AlMgCsF6 (Imma, #74) was studied in ML-r²SCAN, where its ΔEf equals -3.75 eV per atom.
Within ML-r²SCAN, Ta3TiC4 (Cmmm, #65) is found to have a ΔEf of -0.81 eV per atom.
The point defect H_i in CaNa3Cs4SbTe3 (P21/m, #11) (at the allowed chemical potentials that minimize its formation energy) was studied in ML-r2SCAN+rVV10 with HSE06 band edges (remark: further charges may be stable), where its formation energy (EF = Eg/2) equals 1.29 eV.
ZnSb7AsIr8Pd (R-3, #148) was studied in ML-r²SCAN, where its shear modulus G equals 61 GPa.